Machine-learning estimates, not calculations

Calculations on Lu on Hf's site next to Mg on Hf's site in monoclinic HfO2 [P21/c] with surrogate DFT-HSE06 (remark: shallow levels aren't counted) yield a trap level E_t − E_v (+/0) of 0.51 eV. Calculations on the lithium-boron pair (Li(Al)–B(Al)) in α-alumina [R-3c] with ML-predicted DFT-HSE06 yield a pair binding energy for neutral pair from neutral constituents (isolated defects minus complex) of 1.11 eV.